| compound | symmetry | method | maximum plasma energy ħω_p [eV] |
|---|---|---|---|
| CaCu$_{2}$GaAl | P4/nmm | ML-r2SCAN meta-GGA | 6.52 |
| BaPd$_{2}$Ge$_{2}$ | C2/c | ML-r2SCAN meta-GGA | 3.26 |
| BaGeTe3 | No. 162 | ML-r²SCAN+rVV10 | 2.11 |
| Hf8AlBi4RuC2N2 | P6_3/mmc, #194 | ML-r²SCAN+rVV10 | 4.43 |
| Zr$_{3}$Ti$_{9}$Co$_{2}$Bi$_{2}$ | P4/nmm | ML-r2SCAN meta-GGA | 2.79 |
| ZrTi$_{2}$Ga | P4/mmm | ML-r2SCAN meta-GGA | 2.79 |
| NiB$_{4}$N$_{4}$ | Pmm2 | ML-r2SCAN meta-GGA | 1.65 |
| PaSe$_{3}$ | Pmmn | ML-r²SCAN+rVV10 | 4.83 |